# ML estimates for real and hypothetical materials (not first-principles results)

ML-r²SCAN run on Ti5Cu8Ga3 (Pm-3m, no. 221) finished: absolute DOS spin polarization at EF = 6.2 %
ML-r²SCAN run on SrCaSn (Pnma, no. 62) finished: phonon free energy Fph(298 K) = -53 meV atom⁻¹
ML-r²SCAN+SOC run on Ca(SeH)I (P6_3mc, no. 186) finished: r2SCAN+SOC band gap = 3.76 eV
ML-r²SCAN+SOC run on Hf4TiSn3O16 (Immm, no. 71) finished: spin-splitting parameter α of the valence band = 0.0000 eV Å